Output of a DFT surrogate (not calculations).

Calculations on tetragonal neptunium(V) chloride (I4/m, No. 87) with ML-r2SCAN+rVV10 shifted to the HSE06 gap yield an α at 589 nm (direct transitions only) of 0.0 per μm. Calculations on triclinic C₁₀H₁₆MnO₁₀ (P1̄, No. 2) with ML-r2SCAN+U+rVV10 and HSE06 yield a summed IR intensity ΣI_IR of 21347 km/mol.